Estimates, from a fitted model

Table. ML-estimated band-gap energy [eV].
Dy3W(BrO2)3: 3.24
CsV3(TeO6)2: 2.56
BaCu1.85Ag0.15SnSe4: 1.57
SbTe2: 0.32
EuHf2Se5: 1.11
Ba2Sb2Te4S: 0.90
Zn0.51Cd0.49S: 2.89
Cs0.2Rb0.8CeTeSe: 2.13
NaLu0.2Ga0.8P2Se6: 2.32
ordered Na0.75Li1.25Te: 3.04
HoNi0.782Pt0.138Sb: 0.13
K4Al4B19: 1.57
Na4Re6O11: 0.63
Na3O10N6F: 3.44
Ba1.8Hg0.2InSbSe5: 1.85
Ga0.92Sc0.08VO4: 3.09
Hg(YSe2)2: 1.30
InBi2Se4Cl: 1.12
YAlGaO4: 5.43
Na0.9K0.1FeAs: 0.44
Al2H18Ge3: 5.26
As0.94P0.06: 0.69
BaPO2(AsO4): 5.53
GdPtO3: 1.30